Rough figures, taken from calculations and perturbed at random

Calculations on Nb substituting for W neighboring C substituting for S in 2H-WS₂ with approximate DFT-HSE06 yield a charge-state transition level (−/2−) under the CBM of 0 eV.
With approximate DFT-HSE06, we obtain for S substituting for O neighboring Mg substituting for Hf in monoclinic HfO₂ (space group P2₁/c) (remark: Mg_Hf–S_O(+4) may not be converged) a charge-state transition level (4+/2+) under the CBM of 4.24 eV.
With approximate DFT-HSE06, we obtain for Hf on In's site next to Mo on In's site in bixbyite In2O3 (space group Ia-3) (remark: Hf_In–Mo_In(+4) may not be converged) a charge-state transition level (4+/3+) under the CBM of 0.71 eV.
With approximate DFT-HSE06, we obtain for Mn substituting for Al in wurtzite AlN (space group P6₃mc) a charge-state transition level (2+/+) under the CBM of 4.89 eV.
Calculations on Si on Al's site next to Ti on Al's site in alpha-Al2O3 (space group R-3c) with approximate DFT-HSE06 yield a charge-state transition level (0/−) under the CBM of 0.31 eV.
With approximate DFT-HSE06, we obtain for Mg on B's site next to Si on B's site in h-BN (space group P63/mmc) a charge-state transition level (+/0) under the CBM of 4.96 eV.
With approximate DFT-HSE06, we obtain for N substituting for O neighboring Ge substituting for Zr in monoclinic ZrO₂ a charge-state transition level (3+/+) under the CBM of 2.64 eV.
Calculations on Sc substituting for Si neighboring B substituting for C in 4H-SiC (space group P6₃mc) with approximate DFT-HSE06 (remark: B_C–Sc_Si can rearrange into a lower defect) yield a charge-state transition level (0/−) under the CBM of 1.82 eV.
With approximate DFT-HSE06, we obtain for Sn substituting for Ga neighboring Sn substituting for Ga in hexagonal GaN (remark: at or just beyond a band edge in HSE06) a charge-state transition level (+/0) under the CBM of 0.11 eV.
With approximate DFT-HSE06, we obtain for O vacancy in cubic Sc2O3 (space group Ia-3) (remark: at or just beyond a band edge in HSE06) a charge-state transition level (−/2−) under the CBM of -0.24 eV.
Calculations on a missing Sr atom neighboring La substituting for Sr in tetragonal SrTiO₃ with approximate DFT-HSE06 (remark: sensitive to the host's soft mode; the perfect host can distort, which the reference lacks; La_Sr–v_Sr(+1) has rearranged away from the named sites; the host may rearrange around La_Sr–v_Sr(+1)) yield a charge-state transition level (+/−) under the CBM of 3.24 eV.
Calculations on Zn substituting for Cu neighboring Cl substituting for O in cuprite (Cu₂O) with approximate DFT-HSE06 yield a charge-state transition level (+/0) under the CBM of 1.02 eV.
With approximate DFT-HSE06, we obtain for Al substituting for Ge neighboring Al substituting for Ge in rutile GeO₂ (space group P4₂/mnm) a charge-state transition level (0/−) under the CBM of 3.32 eV.